Neural-network predictions for materials that may not exist (not calculations).

When monoclinic NaRbSi4Te3H6S3 in #12 is calculated with ML-r2SCAN+rVV10, the average electron effective mass is 0.65 m_0.
We ran ML-GGA-PBEsol on the (10-11) facet of rhombohedral CoSc2O in #166 and found that its WF is 3.19 eV.
When amorphous Si75Mo25 oxide is calculated with ML-r2SCAN+rVV10 (remark: a learned potential made the glass), the formation energy E_f is -2.77 eV atom⁻¹.
We ran ML-r²SCAN on cubic Zn2Mg6GeTe8S2 in #215 and found that its Tr(κ_L)/3 of the isotopically pure material at room temperature (BTE, r2SCAN functional) is 4.4 W m-1 K-1.